Estimates from a network trained on simulations for possibly hypothetical materials (not calculations):

ML-r²SCAN run on Ta–Si–Ti–Al–O glass (16.87 at.% Ta, 11.35 at.% Si, 1.53 at.% Ti, 0.92 at.% Al and 69.33 at.% O) (remark: a learned potential made the glass) finished: formation energy E_f = -2.94 eV per atom